A fitted model's guesses for real and hypothetical materials (not simulated directly):

Compound & Space group & Case & Functional & Surface energy σ [J m-2] \\
\hline
chromium ruthenium nitride Cr2Ru2N & P63/mmc & (0001) facet & ML-r²SCAN & 2.35 \\